Values estimated by a neural network for real and hypothetical materials:

With ML-r²SCAN+rVV10, we obtain for amorphous Al63Ge37 oxynitride with 48% N (remark: a learned potential made the glass) a ΔEf of -1.79 eV per atom.
With ML-r²SCAN+rVV10, we obtain for a-Zn0.65In0.15Sn0.13Ge0.07O1.275 (remark: a learned potential made the glass) a ΔEf of -1.65 eV per atom.
Calculations on amorphous Si51C49 at 2.292 g/cm³ with ML-r²SCAN+rVV10 (remark: a learned potential made the glass) yield a ΔEf of 0.30 eV per atom.
Calculations on a-Ge0.27As0.15Se0.3S0.28 with ML-r²SCAN+rVV10 (remark: a learned potential made the glass) yield a ΔEf of -0.17 eV per atom.